At the ML-r2SCAN level, RbSn2BrCl4 (No. 156) shows a mean lattice thermal conductivity with one isotope of each element at 300 K by the Boltzmann equation in r2SCAN of 0.46 W/(m K).

According to ML-r2SCAN, scandium oxysulfide (Sc2O2S) (No. 194) has a mean electron effective mass of 0.85 m_e.